These calculated values have been blurred a little, so none is exact

We ran approximate r2SCAN on interstitially diffusing Fe [+2] in BN (F-43m) (zinc-blende) (remark: At the highest saddle the closed shell isn't the lowest electronic state) and found that its kinetic barrier to long-range diffusion (in all three dimensions) is 3.28 eV.